Estimates, from a fitted model

# ML-estimated band gap [eV]; ML-estimated linear thermal expansion coefficient [10⁻⁶ K⁻¹]; ML-estimated thermal conductivity [W/mK]; ML-estimated bulk modulus [GPa]; ML-estimated volume per atom [Å^3]
Cs3Sb1.49Bi0.51Cl9: 2.82 34 0.322 14.2 33.3
Fe0.99Cd0.01Te0.92: 0.57 17 3.26 33.0 21.4
Ba1.88Sb6Ta9O32: 3.59 7.1 1.60 113 13.78
LaDy3O6: 5.09 9 3.32 144 15.47
KZn2B3O7: 4.25 14 3.13 46.5 12.37
Fd-3m Ir2S7Y2: 1.30 9 4.72 109 18.95
C14CoLi: 2.34 11 47.1 111 9.28
GeS6Zn4: 3.12 9 2.79 56 20.3